Surrogate-model predictions

| Crystal | Theory | Remark | Work of separation W<sub>sep</sub> [J m⁻²] |
|---|---|---|---|
| NbP(001)/SmSF(001) interface | ML-predicted r2SCAN+rVV10 | this method failed a lab check: work of separation | 2.2 |
| Ru(10-11)/cubic ZrO<sub>2</sub>(111) interface | ML-predicted r2SCAN+rVV10 | this method failed a lab check: work of separation | 1.53 |
| YAg(110)/hexagonal CdSe(11-20) interface | ML-predicted r2SCAN+rVV10 | this method failed a lab check: work of separation | 1.71 |
| Re(10-10)/Te<sub>2</sub>SO<sub>7</sub>(010) interface | ML-predicted r2SCAN+rVV10 | this method failed a lab check: work of separation | 0.62 |
| SrVO<sub>3</sub>(110) (cubic perovskite type) with a Ru(0001) overlayer | ML-predicted r2SCAN+rVV10 | this method has passed no lab check, and failed one on pairs that react | 1.57 |
| WC(10-10)/V<sub>2</sub>MoO<sub>8</sub>(010) interface | ML-predicted r2SCAN+rVV10 | this method failed a lab check: work of separation | 1.31 |
| V<sub>3</sub>Ge(100)/MgCu<sub>2</sub>(100) interface | ML-predicted r2SCAN+rVV10 | - | 3.49 |
| WN(10-10)/Ca(100) interface | ML-predicted r2SCAN+rVV10 | - | 2.16 |